ML-r²SCAN+rVV10 gives a-TaSiSe (atomic ratio Ta:Si:Se = 14:27:59) (remark: a learned potential made the glass) a Young's modulus of 22.3 GPa.
ML-r²SCAN+rVV10 gives a-Si<sub>23</sub>Y<sub>5.9</sub>Al<sub>5.6</sub>Zr<sub>2.6</sub>O<sub>51.5</sub>N<sub>11.3</sub> (remark: a learned potential made the glass) a Young's modulus of 108 GPa.
ML-r²SCAN+rVV10 gives amorphous Al69Ti18Zr13 oxide (remark: a learned potential made the glass) a Young's modulus of 151 GPa.
ML-r²SCAN+rVV10 gives a-Ba<sub>37.6</sub>Sc<sub>13.2</sub>O<sub>32.4</sub>N<sub>16.7</sub> (remark: a learned potential made the glass) a Young's modulus of 42.8 GPa.
ML-r2SCAN gives HfNiSc metallic glass (atomic ratio Hf:Ni:Sc = 72:21:7) (remark: a learned potential made the glass; the modulus is about 15% above a fully relaxed glass's) a Young's modulus of 85 GPa.
ML-r2SCAN predicts that CoAlNb metallic glass (atomic ratio Co:Al:Nb = 51:38:11) (remark: a learned potential made the glass; the modulus is about 15% above a fully relaxed glass's) has a Young's modulus of 158 GPa.
ML-r²SCAN+rVV10 predicts that a-GeAsSbTe (atomic ratio Ge:As:Sb:Te = 18:23:13:46) (remark: a learned potential made the glass) has a Young's modulus of 23.1 GPa.
ML-r²SCAN+rVV10 gives a-Ta<sub>23.5</sub>Al<sub>7</sub>O<sub>69.4</sub> (remark: a learned potential made the glass) a Young's modulus of 94 GPa.
ML-r²SCAN+rVV10 predicts that amorphous Hf88Ba12 oxide (remark: a learned potential made the glass) has a Young's modulus of 125 GPa.
ML-r2SCAN gives NiTaFeB metallic glass (atomic ratio Ni:Ta:Fe:B = 26:19:16:39) (remark: a learned potential made the glass; the modulus is about 15% above a fully relaxed glass's) a Young's modulus of 211 GPa.
ML-r²SCAN+rVV10 gives a-Hf<sub>24.8</sub>Al<sub>15.2</sub>O<sub>35.4</sub>N<sub>24.6</sub> (remark: a learned potential made the glass) a Young's modulus of 168 GPa.
ML-r²SCAN+rVV10 gives amorphous Al54C46 at 2.680 g/cm³ (remark: a learned potential made the glass) a Young's modulus of 240 GPa.
ML-r²SCAN+rVV10 predicts that amorphous Si69N27C4 at 2.341 g/cm³ (remark: a learned potential made the glass) has a Young's modulus of 137 GPa.
ML-r²SCAN+rVV10 predicts that a-Zr<sub>14.1</sub>Al<sub>12.3</sub>Ge<sub>7.6</sub>Sr<sub>2.2</sub>O<sub>63.9</sub> (remark: a learned potential made the glass) has a Young's modulus of 117 GPa.
ML-r²SCAN+rVV10 predicts that a-La<sub>20.2</sub>Ti<sub>16.5</sub>O<sub>63.3</sub> (remark: a learned potential made the glass) has a Young's modulus of 92 GPa.
ML-r²SCAN+rVV10 predicts that a-Hf<sub>24.9</sub>Sr<sub>15.3</sub>O<sub>49</sub>N<sub>10.8</sub> (remark: a learned potential made the glass) has a Young's modulus of 97 GPa.